Predictions of a model fitted to DFT for materials that may not exist.

ML-r²SCAN predicts that amorphous Ta55La26Si19 oxide (remark: a learned potential made the glass) has an estimated gap with tail states of 3.9 eV.
ML-r²SCAN predicts that Cu2CdGeTe2Se2 (C2) has an average lattice thermal conductivity κ_L at 300 K without isotope scattering (Boltzmann transport equation, r2SCAN) of 4 W/mK.
ML-r²SCAN predicts that glassy Al38.4La1.6O60 (remark: a learned potential made the glass) has a low-frequency dielectric constant of 9.
ML-r2SCAN+rVV10, averaged at 300 K predicts that Cd4Mg6O12Pt (I-43m) has a ⟨m_h*⟩ of 6 m₀.
ML-r²SCAN gives Y2NiBa (Amm2) an ω_p of 2.1 eV.
ML-r²SCAN gives Cs2TiBi2 (010) (Ibam) an E_vac − E_VBM of 2.2 eV.
ML-r²SCAN gives Mn4Pd7Pt (001) (P-1) a surface energy γ of 1.6 J/m^2.
ML-r²SCAN predicts that Mg2NiIn8 (112) (P4/mmm) has a surface energy γ of 0.5 J/m^2.
ML-r2SCAN+rVV10 gives Tc2MoN3O3 (P21/m) a modulus of elasticity in shear of 144 GPa.
ML-HSE predicts that Ba4LaAsTe4 (I4/m) has an estimated band gap E_g of 1.4 eV.
ML-r²SCAN predicts that TaW3C3 (Pm-3m) (remark: without LO-TO splitting) has an ω_max(Γ) of 606 1/cm.
ML-r2SCAN+rVV10 predicts that amorphous Ir55Ta34Ti11 oxide (remark: a learned potential made the glass) has an energy of formation from the elements of -2.3 eV atom⁻¹.
ML-r2SCAN with HSE06 band edges predicts that PtGa2 on β-Ga2O3(010) (remark: this method failed a lab check) has an n-type SBH of 0.8 eV.
ML-r2SCAN+rVV10 gives Lu2OS2 (P3) an electron band mass of 1.2 m₀.
ML-r²SCAN predicts that Zr6MgRu5 (Immm) has an estimated band gap E_g of 0.0 eV.
ML-r2SCAN+rVV10 gives monolayer BiOCl on Al(111) an energy per unit area to separate the interface into unrelaxed slabs of 0.3 J/m^2.
ML-HSE predicts that Zr4Sb7Te3Ir3Ru6 (R-3m) has an estimated band gap E_g of 0.2 eV.
ML-r²SCAN predicts that Ca4Sb2O9 (Ibam) has a m_h* of 4 m₀.
ML-r2SCAN+U gives Li9Mn10O20 (P-1) an electron band mass of 5 m₀.
ML-r2SCAN+U gives CoNbO4 (Pnma) an electron band mass of 2.1 m₀.
ML-r²SCAN predicts that K2In7 (01-11) (P-3m1) has a surface energy γ of 0.4 J/m^2.
ML-r2SCAN+rVV10 predicts that glassy Si31.9B4.7Mg2.3O37.3N23.8 (remark: a learned potential made the glass) has a Young's modulus E of 124 GPa.
ML-r2SCAN+rVV10 with HSE06 band edges predicts that an Ir(111)/GaN(11−20) stack has an n-type SBH of 1.5 eV.
ML-r2SCAN+rVV10 gives Er2CoAl (P-6m2) (remark: 4f levels left out) an estimated band gap E_g of 0.0 eV.